Formula & Method & Remark & Electron barrier from the first layer into the second [eV] \\
\hline
Ga$_{0.0625}$Al$_{0.9375}$As/AlP$_{0.25}$As$_{0.75}$ heterojunction, strained to GaAs (001) & ML-HSE06 + SOC & this method failed a lab check & -0.16 \\
In$_{0.6875}$Al$_{0.3125}$As$_{0.5625}$Sb$_{0.4375}$/Al$_{0.1875}$In$_{0.8125}$As heterojunction, strained to In$_{0.0625}$Al$_{0.9375}$Sb (001) & ML-HSE06 + SOC & this method failed a lab check & -0.36 \\
Ge$_{0.53125}$Si$_{0.46875}$/GaSb$_{0.6875}$P$_{0.3125}$ heterojunction, strained to Si$_{0.6875}$Ge$_{0.3125}$ (001) & ML-HSE06 + SOC & this method failed a lab check & 0.13 \\
Si0.6875Ge0.3125/Si0.1875Ge0.8125 on Ge(110) & ML-HSE06 + SOC & this method failed a lab check & 0.27 \\
Ga$_{0.5}$Al$_{0.5}$As/In$_{0.125}$Al$_{0.875}$P$_{0.75}$Sb$_{0.25}$ heterojunction, strained to GaAs (110) & ML-HSE06 + SOC & this method failed a lab check & -0.41 \\
GaAs/CdSe heterojunction, strained to In$_{0.1875}$Al$_{0.8125}$P (001) & ML-HSE06 + SOC & this method failed a lab check & -0.73 \\
Al$_{0.375}$In$_{0.625}$As/MgS heterojunction, strained to GaP (001) & ML-HSE06 + SOC & this method failed a lab check & 0.54 \\
Hg$_{0.375}$Zn$_{0.625}$S$_{0.625}$Se$_{0.375}$/Zn$_{0.6875}$Mg$_{0.3125}$S$_{0.8125}$Te$_{0.1875}$ heterojunction, strained to GaAs (001) & ML-HSE06 + SOC & this method failed a lab check & 1.09 \\
Al0.3125Ga0.6875As0.5Sb0.5/In0.25Al0.25Ga0.5As0.5625Sb0.4375 on GaSb(001) & ML-HSE06 + SOC & this method failed a lab check & -0.13 \\
In$_{0.0625}$Al$_{0.3125}$Ga$_{0.625}$Sb/Zn$_{0.1875}$Cd$_{0.8125}$Se$_{0.5625}$Te$_{0.4375}$ heterojunction, strained to GaSb (001) & ML-HSE06 + SOC & this method failed a lab check & -0.64 \\
Ga$_{0.1875}$In$_{0.8125}$As/In$_{0.0625}$Al$_{0.25}$Ga$_{0.6875}$Sb heterojunction, strained to GaSb (001) & ML-HSE06 + SOC & this method failed a lab check & 1.09 \\
Ga$_{0.125}$Al$_{0.875}$As/Ga$_{0.3125}$Al$_{0.6875}$P heterojunction, strained to Al$_{0.25}$Ga$_{0.75}$P (110) & ML-HSE06 + SOC & this method failed a lab check & 0.17 \\